ZrTa2O5 (Cmcm, #63) / ML-r2SCAN / longitudinal elastic wave velocity (v_l) 5.9 km/s